Estimates for ideal, clean interfaces

- F-43m CdSe(110) on I4/mmm Ca2ZnN2(001): surrogate r²SCAN+rVV10 W_sep 0.63 J m-2
- R-3m RbTmS2(0001) on P-3m1 SnSe2(0001): surrogate r²SCAN+rVV10 W_sep 0.39 J m-2
- P4/mmm CoPt(101) on Cmcm LaRh(010): surrogate r²SCAN+rVV10 W_sep 2.8 J m-2
- β-W(111)/Tc(0001): surrogate r²SCAN+rVV10 W_sep 6.06 J m-2
- VB(010)/NbRuSb(110): surrogate r²SCAN+rVV10 (remark: this method failed a lab check: work of separation) W_sep 3.95 J m-2
- Pnma PtSi(100) on P-62m CaAgP(10-10): surrogate r²SCAN+rVV10 (remark: this method failed a lab check: work of separation) W_sep 2.37 J m-2
- Zr(0001)/Na2O(111): surrogate r²SCAN+rVV10 (remark: this method failed a lab check: work of separation) W_sep 0.53 J m-2
- Pm-3n Mo3Ge(100) on I-42m Zr3GeO8(001): surrogate r²SCAN+rVV10 (remark: this method failed a lab check: work of separation) W_sep 2.43 J m-2
- TaP(001)/AuI(001): surrogate r²SCAN+rVV10 (remark: this method failed a lab check: work of separation) W_sep 1.91 J m-2
- ScPd3(111)/Ti(0001): surrogate r²SCAN+rVV10 W_sep 4.48 J m-2
- TiAl3(112)/NaBiO3(0001): surrogate r²SCAN+rVV10 (remark: this method failed a lab check: work of separation) W_sep 6.18 J m-2
- R-3c Zr3O(10-11) on Pbcn Mo2C(010): surrogate r²SCAN+rVV10 W_sep 4.48 J m-2
- Ni3Ge(111)/TbHg(100): surrogate r²SCAN+rVV10 W_sep 3.23 J m-2
- SnS2(0001)/Mg2Ge(110): surrogate r²SCAN+rVV10 W_sep 0.76 J m-2
- F-43m CuI(110) on P63/m Ba4Ta2O9(10-10): surrogate r²SCAN+rVV10 W_sep 0.28 J m-2
- Fddd Ag2SO4(111) on Pm-3m RbAu(110): surrogate r²SCAN+rVV10 W_sep 1.03 J m-2